Estimates for ideal, clean interfaces

surrogate r²SCAN+rVV10 run on LiZn(100) [Fd-3m]/ZrSi2(010) [Cmcm] interface finished: work of separation per unit area = 2.32 J m-2
surrogate r²SCAN+rVV10 run on MgB2(0001) [P6/mmm]/PdCu3(100) [Pm-3m] interface finished: work of separation per unit area = 4.16 J m-2